formula & method & remark & W_sep [J m⁻²] \\
\hline
tetragonal ZrO2(001) on top of CaO(100) & ML-r2SCAN+rVV10 & this method failed a lab check & 0.9 \\
BaH2(011) on top of GaSb(111)A, fit 2 & ML-r2SCAN+rVV10 & this method failed a lab check & 1.2 \\
NbRu(110) on top of ZrGe2(010) & ML-r2SCAN+rVV10 & this method failed a lab check & 4.2 \\
TiSi(210) on top of MgPd(110) & ML-r2SCAN+rVV10 & this method failed a lab check & 2.4 \\
HfS3(001) on top of Si(100), fit 3 & ML-r2SCAN+rVV10 & this method failed a lab check & 1.0 \\
Ba2SnO4(001) on top of hexagonal SnS2(0001) & ML-r2SCAN+rVV10 & this method failed a lab check & 0.4 \\
V2AlC(0001) on top of NbFeSb(110) & ML-r2SCAN+rVV10 & this method failed a lab check & 4.5 \\
F-43m CdS(100) on R-3c RhF3(0001) & ML-r2SCAN+rVV10 & this method failed a lab check & 2.2 \\
Ti5Si4(100) on top of HfS3(001) & ML-r2SCAN+rVV10 & this method failed a lab check & 2.4 \\
MnTe(10-12) on top of Sr3Ti2O7(001), fit 2 & ML-r2SCAN+rVV10 & this method failed a lab check & 0.6 \\
I4/mcm AgAuF4(100) on P63/mmc YCuO2(10-10) & ML-r2SCAN+rVV10 & this method failed a lab check & 1.3 \\
Yb3Si5(10-10) on top of Zr5Si3(0001) & ML-r2SCAN+rVV10 & this method failed a lab check & 3.2 \\
Pb2O3(10-1) on top of cubic TaN(100) & ML-r2SCAN+rVV10 & this method failed a lab check & 3.4 \\
Sc5Si3(0001) on top of NaCl(100) & ML-r2SCAN+rVV10 & this method failed a lab check & 0.6 \\
Rb2PtC2(10-10) on top of HfS3(001) & ML-r2SCAN+rVV10 & this method failed a lab check & 0.4 \\
hexagonal MoS2(0001) on top of PdGa(100) & ML-r2SCAN+rVV10 & this method failed a lab check & 0.7 \\